In0.875Ga0.125As–In0.625Al0.375P heterointerface on GaSb(001); ML-HSE06 + SOC (remark: this method failed a lab check); electron barrier from the first layer into the second: 0.9 eV
a-Al2O3/crystalline Hf3YN4 interface, interfacial oxygen 4.5 nm⁻²; ML-DFT (r2SCAN) (remark: a learned potential made the glass; this method failed a lab check); effective work function: 4.0 eV
CoInMg2 (Cmmm, orthorhombic); ML-DFT (r2SCAN); energy of formation: 0.0 eV/atom
BiLuO7Ti2 (Ima2, orthorhombic), O vacancy (V_{O}) diffusion, ion charge: -2, path: the easiest; ML-HSE06 on a learned potential's paths; migration barrier: 0.6 eV
FeGaB (Pnma), (001) surface; ML-DFT (r2SCAN); adsorption energy of H2O by r2SCAN: -0.4 eV
Ba5Pd2Sb (I4/mcm, tetragonal); ML-DFT (r2SCAN); plasma frequency: 1.6 eV
ZrO2 (110) (Fm-3m) with a Ba2In2O5 (100) (Ima2) overlayer; ML-r2SCAN+rVV10 with HSE06 band edges; valence offset (film less substrate): 1.8 eV
Al3GaGe (R-3m, rhombohedral); ML-DFT (r2SCAN); plasma frequency: 7.8 eV
Ca3LuSb3 (Cc, monoclinic), for T = 300 K; ML-r2SCAN+rVV10; isotopically pure lattice thermal conductivity: 1.4 W/(m K)
CaO (100) (Fm-3m) covered by NiS (10-11) (R3m); ML-r2SCAN+rVV10 (remark: this method failed a lab check); work of separation: 0.7 J/m²
CdS (P6_3mc, hexagonal), neutral S-site vacancy, S-rich limit; ML-r2SCAN+D4; defect formation energy: 3.0 eV
LaGe on 3C-SiC(110); ML-r2SCAN with HSE06 band edges (remark: this method failed a lab check); electron barrier: 0.6 eV